Surrogate-model predictions

formula, theory, remark, work of separation [J/m²]
BaAg₅ (10-10) [P6/mmm] deposited on ZrRu (100) [Pm-3m], estimated r2SCAN+rVV10, -, 2.7
Co₂MnGe (100) [Fm-3m] deposited on SrF₂ (110) [Fm-3m], estimated r2SCAN+rVV10, this method failed a lab check: work of separation, 0.74